Machine-learning estimates, not calculations

With ML-r2SCAN+rVV10, we obtain for bcc Li(111) with a CsCl-type NdZn(111) overlayer a work of separation (WoS) of 1.68 J m⁻². With ML-r2SCAN+rVV10, we obtain for fcc Co(110) with an α2-Ti3Al(10-10) overlayer a work of separation (WoS) of 4.71 J m⁻². With ML-r2SCAN+rVV10, we obtain for cubic SrO(100) with a tetragonal Pd4S(110) overlayer (remark: this method failed a lab check: work of separation) a work of separation (WoS) of 1.48 J m⁻². Calculations on trigonal Co2AlSi2(0001) with a WC-type MoP(10-10) overlayer with ML-r2SCAN+rVV10 yield a work of separation (WoS) of 2.51 J m⁻². With ML-r2SCAN+rVV10, we obtain for cubic AgCl(110) with a CrB-type NiB(111) overlayer (remark: this method failed a lab check: work of separation) a work of separation (WoS) of 1.21 J m⁻². Calculations on hexagonal NbN(10-10) with an α-MoGe2(001) overlayer with ML-r2SCAN+rVV10 yield a work of separation (WoS) of 2.52 J m⁻². Calculations on cubic GaAs(100) with a cubic LaCd(100) overlayer with ML-r2SCAN+rVV10 (remark: this method failed a lab check: work of separation) yield a work of separation (WoS) of 3.32 J m⁻². Calculations on cubic AgCl(100) with a monoclinic Sr2Ru3O10(10-1) overlayer with ML-r2SCAN+rVV10 (remark: this method failed a lab check: work of separation) yield a work of separation (WoS) of 0.72 J m⁻². Calculations on tetragonal CoSn2(100) with a cubic TiIr3(111) overlayer with ML-r2SCAN+rVV10 yield a work of separation (WoS) of 2.74 J m⁻². With ML-r2SCAN+rVV10, we obtain for a film of Be(0001) on ThO2(111) (remark: this method failed a lab check: a work of adhesion's change between two substrates) an interfacial cleavage energy of 1.04 J m⁻². Calculations on cubic Co2MnGa(110) with a cubic ScPd3(110) overlayer with ML-r2SCAN+rVV10 yield a work of separation (WoS) of 3.85 J m⁻². Calculations on a film of La(001) on Ti-terminated Ti2AlC(0001) with ML-r2SCAN+rVV10 (remark: this method has passed no lab check, and failed one on pairs that react) yield an interfacial cleavage energy of 2.52 J m⁻². With ML-r2SCAN+rVV10, we obtain for rhombohedral AgScO2(0001) with a γ′-Cu3Al(001) overlayer (remark: this method failed a lab check: work of separation) a work of separation (WoS) of 2.13 J m⁻². With ML-r2SCAN+rVV10, we obtain for P6/mmm TiB2(0001) on Pnma Ir2Si(001) a work of separation (WoS) of 5.75 J m⁻². Calculations on antifluorite Mg2Si(111) with a cubic GaP(100) overlayer with ML-r2SCAN+rVV10 yield a work of separation (WoS) of 1.35 J m⁻². Calculations on CrB-type NiB(010) with a fcc Co(111) overlayer with ML-r2SCAN+rVV10 yield a work of separation (WoS) of 3.78 J m⁻².